AlP(110) (F4̄3m)/GeSe(100) (Pnma) interface
functional: ML-r2SCAN+rVV10 with HSE06 band edges
valence band offset (AlP relative to GeSe): -0.75 eV

amorphous As69Al31 oxide
functional: ML-r²SCAN
remark: a learned potential made the glass
predicted gap with tail states: 3.50 eV

MgRu2Sb2 (I4/mmm)
functional: ML-r²SCAN
electron-phonon resistivity at 300 K: 29.5 μΩ-cm

Al3Zr8Fe5Te8 (Pm)
functional: ML-r²SCAN
elastic shear modulus: 36.5 GPa

TlCuScCdTe₄ (I4̄, No. 82), antimony dopant on a tellurium site (SbTe), in the growth environment that most promotes this defect
functional: ML-r2SCAN+rVV10 with HSE06 band edges
remark: further charges may be stable
defect formation enthalpy with the Fermi energy at midgap: 1.02 eV

La₇Al₈OsO₂₄ (Pm, No. 6)
functional: ML-HSE
formation energy: -3.24 eV/atom

amorphous Se44Mo21Al18B17 oxide
functional: ML-r²SCAN
remark: a learned potential made the glass
static dielectric constant ε0: 7.7

amorphous Si50Sr41Y9 oxide
functional: an ML model of a learned potential
ρ: 3.60 g/cm³

K3IrF6 (P21/c)
functional: ML-r²SCAN
formation energy: -2.54 eV/atom

a-SiO₂/a-HfO₂ interface with B–Sc oxide interlayer (cation ratio 50:50, total cation dose 10.9×10¹⁴ cm⁻²)
functional: ML-r²SCAN
remark: a learned potential made the glass; this method failed a lab check; the HfO2 is largely crystalline
threshold voltage shift ΔVth: -0.173 V

Mg2ZnO3 (Cmc21), N on O's site, in the growth that favours it most
functional: ML-r2SCAN with HSE06 band edges
remark: further charges may be stable
defect formation enthalpy with the Fermi energy at midgap: 3.07 eV

CdBeTe₂ (Pna2₁, No. 33), nickel dopant on a tellurium site (NiTe)
functional: ML-r2SCAN with HSE06 band edges
remark: further charges may be stable
E(−/0) - E_VBM: 1.01 eV

Cmcm HfGe2(001) on Cmcm Sr2Ta2O7(010)
functional: ML-r2SCAN+rVV10 with HSE06 band edges
remark: this method failed a lab check
n-type barrier height: 0.08 eV

C₁₃H₁₉NO₃ (P1̄, No. 2)
functional: ML-HSE
predicted VBM–CBM gap: 4.47 eV

In₉Ag₃Te₂As₆Se₄ (P6̄m2, No. 187)
functional: ML-r²SCAN
bulk modulus: 49.8 GPa

MgB₃C₂N (C2/c, No. 15)
functional: ML-r²SCAN
elastic shear modulus: 100 GPa

Mg₄NiCu (C2/m, No. 12)
functional: ML-r²SCAN
predicted VBM–CBM gap: 0.00 eV

MgAl₂Se₄(0001) (R3̄m)/BaO₂(001) (I4/mmm) interface
functional: ML-r2SCAN+rVV10 with HSE06 band edges
valence band offset (MgAl₂Se₄ relative to BaO₂): 0.36 eV

PbLaS (110) (Pmmn, No. 59)
functional: ML-r2SCAN+rVV10
surface energy σ: 0.73 J/m2

Mn₂CdVSe₄ (I4̄2m, No. 121)
functional: ML-r²SCAN
formation energy: -0.83 eV/atom

In₀.₂₅Al₀.₁₂₅Ga₀.₆₂₅N/GaN heterojunction grown on In₀.₁₂₅Ga₀.₈₇₅N(0001)
functional: ML-HSE06+SOC
remark: this method failed a lab check
conduction band offset (GaN relative to In₀.₂₅Al₀.₁₂₅Ga₀.₆₂₅N): 0.43 eV

ordered Ba₀.₆Sr₀.₄Gd₂PtO₅ (P4/mbm, No. 127)
functional: ML-r²SCAN
elastic shear modulus: 62 GPa

Ba₃Hf₂Mg₃Nb₄N₆ (P6₃22, No. 182)
functional: ML-r²SCAN
electron-phonon resistivity at 300 K: 44.0 μΩ-cm

TaPtTe₃ (R3̄m, No. 166)
functional: ML-r2SCAN+rVV10
bulk modulus: 41.3 GPa